# Predictions of a model fitted to DFT for possibly hypothetical materials (not simulated directly)

CrCu₂PtN (P4/mmm)
functional: ML-r²SCAN
reflectivity (450 nm): 49.3 %

CuAuGa₄ (P4/mmm)
functional: ML-r²SCAN
min. plasma freq.: 7.09 eV

ZnGa₂SnAs₄ (I4̄)
functional: ML-r²SCAN
density: 5.39 g cm⁻³

RbLi₂LaI₆ (R3)
functional: ML-r²SCAN + SOC
SOC-induced valence-band spin splitting: 4.63 meV